Learned estimates of DFT results for known or invented materials:

Ru5Si3 (110)/YOF (0001) contact
functional: ML-r²SCAN+rVV10 with HSE06 band edges
remark: this method failed a lab check
electron barrier: 3.08 eV

Ia-3d Gd3Ga5O12(110) on I-42d AgGaSe2(101)
functional: ML-r²SCAN+rVV10
remark: this method failed a lab check
work of separation: 1.25 J/m²

GeS2 [Fdd2], F on S's site
functional: an ML model of the study of a defect (r²SCAN+rVV10, against HSE06's band edges)
remark: further charges may be stable
defect's formation energy in mid-gap, under the growth that favours it: 1.10 eV

YZrNi2Sb2 [P-3m1]
functional: ML-DFT-r2SCAN
bulk modulus: 114 GPa

Ce6TaAlMo6C10 [I4/mmm]
functional: ML-DFT-r2SCAN
shear modulus: 82 GPa

Pd8Au2Al [C2/m]
functional: ML-DFT-r2SCAN
plasma frequency: 4.13 eV

NiPdCo [Fdd2, #43]
functional: ML-DFT-r2SCAN
estimated band gap: 0.00 eV

melt-quenched amorphous HfO2-Al2O3-SiO2-TiO2 (molar ratio 71.7:8.7:13:6.5)
functional: ML-r²SCAN with HSE06's shift
remark: a learned potential made the glass; this method failed a lab check
estimated Tauc gap: 4.51 eV

ZrBa on an a-HfO2 substrate
functional: ML-DFT-r2SCAN
remark: a learned potential made the glass
unrelaxed work of separation: 2.45 J/m²

Li5YS4 [C2/m, #12]
functional: ML-DFT-r2SCAN
mean electron effective mass: 0.60 electron masses

Pt (111)/InGaO3 (10-10) contact
functional: ML-r²SCAN+rVV10 with HSE06 band edges
remark: this method failed a lab check
electron barrier: 0.95 eV

AuSn (10-11)/SrSiO3 (11-1) contact
functional: ML-r²SCAN+rVV10 with HSE06 band edges
remark: this method failed a lab check
electron barrier: 2.32 eV

Sc21Ta2Co3P14S15 [P1, #1]
functional: ML-DFT-r2SCAN
bulk modulus: 96 GPa

crystalline MoRe on amorphous ZrO2 with 2 O/nm² between them
functional: ML-DFT-r2SCAN
remark: a learned potential made the glass
unrelaxed work of separation: 2.99 J/m²

Mo3Ti on an a-HfO2 substrate
functional: ML-DFT-r2SCAN
remark: a learned potential made the glass; this method failed a lab check
effective work function: 3.78 eV

gallium [P63/mmc, #194], isolated O solute atom
functional: ML-DFT-r2SCAN
heat of solution from its element: -0.90 eV

Ca2VO4Cl [Pbcm], (100) surface, from the bulk band edges
functional: ML-DFT-HSE06
ionization potential: 8.07 eV

Y8As4S3 [C2/m, #12]
functional: ML-DFT-r2SCAN
resistivity at 300 K: 42.8 μΩ cm

Li3NbO4 [I-43m], N on O's site, in the growth that favours it most
functional: ML-r²SCAN with HSE06 band edges
remark: further charges may be stable
formation energy with Fermi level in mid gap: 1.78 eV

melt-quenched amorphous Si0.89Zr0.11O1.33N0.44
functional: ML-r²SCAN+rVV10
remark: a learned potential made the glass
formation energy: -2.47 eV/atom

MgCO3 (10-14) with a Ta2O5 (100) overlayer
functional: ML-r²SCAN+rVV10
remark: this method failed a lab check
work of separation: 0.77 J/m²

MnIn2F8 [C2/m, #12]
functional: ML-r²SCAN+U and HSE06
electronic permittivity: 2.32

C12F11N3 [P21]
functional: ML-r²SCAN+rVV10
mean electron effective mass: 5.9 electron masses

AgH17C9N6O6 [P2/m, #10]
functional: ML-DFT-r2SCAN
static dielectric constant: 4.62